A fitted model's guesses for possibly hypothetical materials (not calculations)

We ran ML-r2SCAN+rVV10 shifted to the HSE06 gap on CuAsS2 (Pnma) and found that its estimated excess of the optical onset over the energy gap is 0.178 eV.
When a TiIr3(110) contact on AlF3(01-12) is calculated with ML-r2SCAN+rVV10 with HSE06 band edges (remark: this method failed a lab check), the φ_Bp is 7.41 eV.